Surrogate-model predictions for known or invented materials (not simulated directly):

ML-DFT (r2SCAN) run on TlIr2Cu3O5 (space group C222) finished: electronic permittivity = 9.3
ML-r2SCAN with HSE06 band edges run on InAl2P3 (space group Cc), Be on In's site (remark: further charges may be stable) finished: transition level above valence band (0/-1) = 0.08 eV
ML-hybrid DFT (HSE06) run on K4MgI6 (space group R-3c) finished: predicted band gap = 4.48 eV
ML-DFT (r2SCAN) run on InMoO3 (space group Cm), neutral indium vacancy defect, in the indium-rich limit finished: formation energy = 1.82 eV
ML-r2SCAN+rVV10 run on amorphous zinc indium gallium oxide (In/(Zn+In+Ga) = 0.3, Ga/(Zn+In+Ga) = 0.17) (remark: a learned potential made the glass) finished: formation energy = -1.70 eV/atom
ML-DFT (r2SCAN) run on interface between Nb3Zr and HfO2, with 2 interfacial O atoms per nm² (remark: a learned potential made the glass) finished: unrelaxed work of separation = 3.33 J/m²
ML-DFT (r2SCAN) run on Co0.58B0.33Zn0.09 amorphous alloy (remark: a learned potential made the glass) finished: formation energy = -0.01 eV/atom
ML-r2SCAN+rVV10 run on Cu(111) on Y2SiO5(001) (X2 oxyorthosilicate structure) (remark: this method failed a lab check) finished: work of separation = 0.91 J/m²
ML-DFT (r2SCAN) run on interface between Ti3Cd and HfO2, with 7 interfacial O atoms per nm² (remark: a learned potential made the glass) finished: unrelaxed work of separation = 3.43 J/m²
ML-r2SCAN+rVV10 run on Ir (111)/VB (111) (remark: this method failed a lab check) finished: work of separation = 5.33 J/m²
ML-DFT (r2SCAN) run on Be2SnMg6 (space group C2/m) finished: bulk modulus = 50.4 GPa
ML-r2SCAN+rVV10 run on amorphous Si64Al22Ni14 oxide (remark: a learned potential made the glass) finished: Young's modulus = 76 GPa
ML-DFT (r2SCAN) run on ScAg4 contact on Ge (111) finished: interface energy = 0.27 J/m²
ML-r2SCAN+rVV10 with HSE06 band edges run on F-43m AlSb (100)/I-42d CuInSe2 (110) finished: valence offset (film less substrate) = 0.43 eV
ML-DFT (r2SCAN) run on Ca4Ga4Ge2SeO16 (space group C2/m) (remark: without LO-TO splitting) finished: highest zone-center phonon = 818 cm⁻¹
ML-DFT (r2SCAN) run on AlO(OH) (space group Pca21), (010) surface finished: ionization energy = 5.62 eV